Compound; Space group; Method; Predicted band gap [eV]
Cd3AsSe4; I-42m, no. 121; ML-HSE06; 0.00